Pd$_{2}$NiSn in P4/mmm by ML-r2SCAN → interband ε$_{2}$ at 0.5 eV 45.3
Ti$_{2}$NiPdAu$_{2}$Al$_{2}$ in P-4m2 by ML-r2SCAN → interband ε$_{2}$ at 0.5 eV 41.2
Au$_{6}$Zn$_{6}$In in Immm by ML-r2SCAN → interband ε$_{2}$ at 0.5 eV 131
Pr$_{2}$GeS in P4/mmm by ML-r2SCAN → interband ε$_{2}$ at 0.5 eV 26.9
MgTaN$_{2}$ in P4/mmm by ML-r2SCAN → interband ε$_{2}$ at 0.5 eV 2.57
Zr6AgBi in Fmmm by ML-r2SCAN → interband ε$_{2}$ at 0.5 eV 77
Ca$_{6}$Mg$_{2}$Ir in Fm-3m by ML-r2SCAN → interband ε$_{2}$ at 0.5 eV 70
DyPt₂RhGa₄ in R-3m by ML-r2SCAN → interband ε$_{2}$ at 0.5 eV 52
Ni$_{4}$FeSe$_{4}$ in I-42m by ML-r2SCAN → interband ε$_{2}$ at 0.5 eV 53
HfNb6InSb3 in Pmmn by ML-r2SCAN → interband ε$_{2}$ at 0.5 eV 69
HfNiAuIn in F-43m by ML-r2SCAN → interband ε$_{2}$ at 0.5 eV 22.9
HfTaCuAu in P4mm by ML-r2SCAN → interband ε$_{2}$ at 0.5 eV 23.6
Hf24Fe16CoNi7 in P-3m1 by ML-r2SCAN → interband ε$_{2}$ at 0.5 eV 66
Hf$_{3}$RhCo$_{2}$ in P4/mmm by ML-r2SCAN → interband ε$_{2}$ at 0.5 eV 50
Sc$_{2}$Ni$_{3}$Zn$_{5}$ in Pmm2 by ML-r2SCAN → interband ε$_{2}$ at 0.5 eV 97
Pd$_{6}$Cu$_{5}$Si in Cmmm by ML-r2SCAN → interband ε$_{2}$ at 0.5 eV 45.5